Task: estimate the ML-HSE result for rhombohedral ZnRh2RuO6 in #146.
Answer: predicted VBM–CBM gap 1.58 eV

Q: What does ML-r2SCAN+rVV10 with HSE06 band edges give for monolayer WSSe (S side down) on Pd(111) (remark: this method failed a lab check)?
A: The n-SBH is 0.90 eV.

Q: What does ML-r2SCAN+rVV10 give for Sc6BiSb2Te3 in C2/m?
A: The predicted VBM–CBM gap is 0.00 eV.

Q: What does an ML model of the study of adsorption in HSE06+D4 (starting from r2SCAN's structures) give for a hexagonal Ti3Al2V3C4(11-23) slab in #194?
A: The HSE06-D4 adsorption energy of CO is -2.63 eV.

Q: What does ML-r²SCAN give for orthorhombic CuGaAl4O8 in #44?
A: The average electron effective mass is 0.43 m₀.

Task: estimate the ML-r2SCAN+rVV10 with HSE06 band edges result for single-layer GeS contacted by Ni(111) (remark: this method failed a lab check).
Answer: n-SBH 0.93 eV

Q: What does ML-r²SCAN give for In in Pd at 650 K?
A: The grain-boundary segregation free energy ΔG_seg is -0.10 eV.

Task: estimate the ML-r²SCAN result for trigonal BaPdWO6 in #149.
Answer: r2SCAN high-frequency relative permittivity 5.09